Estimated by a model fitted to DFT

According to ML-estimated HSE06, the Si-H pair (Si_N–H_i) in wurtzite gallium nitride has a binding energy (positive if they attract) (Fermi level at the conduction band's bottom) of 0.64 eV.